Machine-learning estimates, not calculations

surrogate r²SCAN+rVV10 gives C2/m Pt3Si(11-1) on Pm-3m ZrIr3(111) a work of separation W_sep of 4.8 J/m2.
surrogate r²SCAN+rVV10 gives an orthorhombic Ru4Si3(001)/rhombohedral LaAlO3(01-12) stack (remark: this method failed a lab check: work of separation) a work of separation W_sep of 1.6 J/m2.
surrogate r²SCAN+rVV10 predicts that an orthorhombic HfSi2(010)/tetragonal HfSiS(001) stack has a work of separation W_sep of 2.3 J/m2.
surrogate r²SCAN+rVV10 gives Ag(111) on top of Sr-terminated SrZrO3(010) (remark: this method failed a lab check: a work of adhesion's change between two substrates) a work of separation W_sep of 0.8 J/m2.